Calculated results with some random noise added

| crystal | symmetry | case | method | remark | result |
|---|---|---|---|---|---|
| monoclinic hafnium oxide | P21/c | Hf-site Mg neighboring Hf-site Sc | approximate hybrid DFT (HSE06) | the host may rearrange around Mg_Hf–Sc_Hf(+2); the host may rearrange around Mg_Hf(+2); the host may rearrange around Sc_Hf(+1) | E_bind (> 0 is attractive) for Fermi level at the host's own trapped hole's level 0.54 eV |
| alpha-quartz silica | - | Si-site As neighboring a Si-site vacancy | approximate hybrid DFT (HSE06) | As_Si–v_Si(-1) has rearranged away from the named sites; the host may rearrange around As_Si–v_Si(-1); the host may rearrange around v_Si(-2) | E_bind (> 0 is attractive) for (As_Si–V_Si)^-1 from As_Si^+1 + V_Si^-2 3.22 eV |